Estimates from a network trained on simulations:

[ML-r2SCAN+rVV10] MoSSe monolayer (S side down) contacted by titanium nitride (110): unrelaxed work of separation = 1.40 J/m²
[ML-r2SCAN+rVV10] bismuth oxybromide monolayer contacted by nickel disilicide (110): unrelaxed work of separation = 0.29 J/m²
[ML-r2SCAN+rVV10] gallium telluride monolayer contacted by titanium nitride (100): unrelaxed work of separation = 0.53 J/m²
[ML-r2SCAN+rVV10] antimony telluride monolayer contacted by bismuth(01-12): unrelaxed work of separation = 0.36 J/m²
[ML-r2SCAN+rVV10] tin selenide monolayer contacted by PdBi2: unrelaxed work of separation = 0.46 J/m²
[ML-r2SCAN+rVV10] WSSe monolayer (Se side down) contacted by titanium nitride (110): unrelaxed work of separation = 0.95 J/m²
[ML-r2SCAN+rVV10] tin monoxide monolayer contacted by tantalum nitride (110): unrelaxed work of separation = 1.92 J/m²
[ML-r2SCAN+rVV10] tin monoxide monolayer contacted by copper(100): unrelaxed work of separation = 1.24 J/m²